Estimates, from a fitted model

# ML-estimated lattice constant c [angstroms]; ML-estimated Debye temperature [K]; ML-estimated formation enthalpy [eV/at.]; ML-estimated bulk modulus [gigapascals]; ML-estimated room-temperature thermal conductivity [W/(m K)]
P6/mmm YGa1.89Al0.11 is 4.551 337 -0.70 75 17.5
I4_1/amd YTbP0.2V1.8O8 is 6.51 441 -3.2 130 6.7
P-62m NdNiGa is 4.507 246 -0.58 80 8.3
R-3m AuCrSe2 is 23.73 171 -0.48 61 1.54
P4/nmm Cu1.08S0.093Mn0.837As0.99 is 6.81 258 -0.21 80 3.67
P-3m1 Al2Ca0.72Ge2Sr0.28 is 9.24 355 -0.45 62 4.48
I-42m FeCu3Se4 is 10.12 224 -0.25 55 6.2
P6_3/mmc Re0.91Os0.09 is 5.18 415 -0.08 380 36.9
R-3 Mn2.9Co0.1TeO6 is 11.43 435 -1.8 130 3.34
P4/nmm CaAg2Sb2 is 10.10 187 -0.43 56 15.2
R-3m Cs4Mg3CaCl12 is 17.92 216 -2.4 25 0.77
P4bm As2Li2O8V is 7.13 423 -2.0 53 2.51
I4_1/a SrZn2O4 is 9.57 371 -2.0 100 2.45
P6_3/mmc LaZrGe3 is 7.03 328 -0.8 90 14.5
I4/mmm Li2PtI6 is 11.31 130 -0.68 18 1.00
P-62m GdScAg is 4.931 209 -0.27 60 10.9